formula, symmetry, case, functional, remark, result
As2S3, P21/c, "Ca on As's site, in the growth that favours it most", ML-r2SCAN+rVV10 with HSE06 band edges, further charges may be stable, formation energy for E_F in the middle of the band gap 1.38 eV
tetragonal Ni3Co4, No. 139, -, ML-DFT (r2SCAN), -, plasma energy ħω_p 6.85 eV